Surrogate-model predictions

Compound, Symmetry, Case, Method, Remark, Result
4H-SiC, P63mc, Te on C's site next to a vacancy of C, surrogate HSE06, shallow levels aren't counted, transition level above valence band (+1/0) 1.89 eV
hexagonal GaN, -, defect pair of a silver dopant on a gallium site and a beryllium dopant on a gallium site (AgGa–BeGa), estimated HSE06, -, binding energy (positive if they attract) (between neutral defects) 0.71 eV